About these data: all values are estimated by a machine-learned model of the named method and are neither calculated nor measured. Some random noise has been added.

Question: For caesium chloride-type RuSi(110) coated with Os(0001), with S at 0.62 monolayer coverage at the boundary (remark: this method has passed no lab check, and failed one on pairs that react), what is the work of separation (relaxed, with the impurity staying on whichever surface gives the lower energy) in surrogate r2SCAN+rVV10? Answer: about 1.1 J/m2.
Within surrogate r2SCAN+rVV10, the separation energy per unit area (after relaxation, impurity kept on the side that minimizes the energy) for the In(101)/β-YF3-type YF3(010) stack with 0.45 ML of S between the layers (remark: this method failed a lab check: a work of adhesion's change between two substrates) comes to about 0.28 J/m².
Modelling rhombohedral perovskite-type LaAlO3(10-14) covered first with S at 0.60 monolayer coverage and then with Ru(0001) (remark: not checked against measurements) with surrogate r2SCAN, one finds that the relaxed separation energy per unit area is about 0.1 J/m².
The short answer is that the surrogate r2SCAN+rVV10 relaxed separation work (lower of the values for leaving the impurity on the film or on the substrate) for Nb(110) on HfO2(-111) (baddeleyite structure) with Cr at an areal density of 11.5 nm^-2 between them (remark: this method failed a lab check: a work of adhesion's change between two substrates) is 1.9 J/m².
Surrogate r2SCAN puts the relaxed separation energy per unit area for Pt(001) bonded to Y2Si2O7(110) (thortveitite structure) with 5.0 atoms of B per square nanometre in between (remark: not checked against measurements) at about 1.1 J/m².
In the surrogate r2SCAN+rVV10 description of Cd(0001) bonded to V-ended SrVO3(001) (cubic perovskite structure) with a sheet density of 8.2e14 Mg atoms per cm² in between (remark: this method has passed no lab check, and failed one on pairs that react), the relaxed adhesion energy (work per area to split the interface, minimized over which surface keeps the impurity) is 1.6 J/m².
The value we adopt for the surrogate r2SCAN+rVV10 work of separation (relaxed separated slabs minus the joined interface, per unit area, with the impurity on its preferred side) of the TiN(001)/ZnTiO3(10-14) (ilmenite structure) boundary decorated with a sheet density of 1.1e15 N atoms per cm² (remark: this method failed a lab check: a work of adhesion's change between two substrates) is 0.3 J/m².
The surrogate r2SCAN prediction for the impurity-modified work of separation of a film of Sn(100) on fluorite-type CaF2(111) with an amount of P equivalent to 1.33 ML at the interface (remark: not checked against measurements) is about 0.1 J/m².
The relaxed interfacial work of separation for Ba(110) deposited over 2.17 ML of Cl on MgSiN2(100) (β-NaFeO2 structure) (remark: this method failed its lab check), according to surrogate r2SCAN+rVV10, is 0.24 J/m2.
Surrogate r2SCAN+rVV10 relaxed separation work for Cu(001) on CoSi(110) (FeSi structure) with Mg at an areal density of 12.9 nm^-2 trapped beneath the film (remark: this method has passed no lab check, and failed one on pairs that react): 2.9 J/m2.
Method: surrogate r2SCAN; property: work of separation (relaxed, with the impurity staying on whichever surface gives the lower energy); structure: an overlayer of Au(001) on IrO2(100) (rutile structure) with Si at 7.1 atoms per nm² at the buried interface (remark: not checked against measurements); value: 0.7 J/m².
Applied to the Bi(0001)/NiSi2(110) (fluorite structure) junction incorporating 13.0 atoms/nm² of N (remark: not checked against measurements), surrogate r2SCAN gives the interfacial work of separation as 0.22 J/m².
In the surrogate r2SCAN+rVV10 description of Na(110) deposited over F impurities at 9.2e14 cm⁻² on TiSi2(001) (C54 structure) (remark: this method has passed no lab check, and failed one on pairs that react), the work of separation (relaxed, with the impurity staying on whichever surface gives the lower energy) is about 0.6 J/m².
The surrogate r2SCAN result for the relaxed separation energy per unit area of the Al(111)/Ti-ended aluminium diboride-type TiB2(0001) stack with S impurities at 1.4e15 cm⁻² between the layers (remark: not checked against measurements) is 2.0 J/m2.
For the interface between Pd(001) and polar orthorhombic hafnia-type HfO2(210) containing 7.0 atoms of S per square nanometre (remark: not checked against measurements), the surrogate r2SCAN relaxed separation energy per unit area is 0.2 J/m².
